Neural-network predictions (not simulated directly).

crystal; symmetry; case; functional; ΔE_f [eV]
RbAgUTe3; Cmcm; neutral Te vacancy, Te-rich; ML-r2SCAN+rVV10; 2.44
monoclinic Y₄CTe₂; C2/m; neutral C vacancy (V_C), C-rich; ML-r2SCAN meta-GGA; 1.85